| Crystal | Space group | Theory | Result |
|---|---|---|---|
| Sc₄Be₂GaGe | R-3m, no. 166 | ML-DFT-r2SCAN | K 84 GPa |
| GdRe₂ | P6₃/mmc, no. 194 | ML-DFT-r2SCAN | daylight transmittance of a 10 nm film 17.7 % |